{"formula": "Zn3Ni2Mn4O12", "sg": "C2/c", "xc": "ML-DFT-HSE06", "high-frequency dielectric constant ε_∞": 5.13}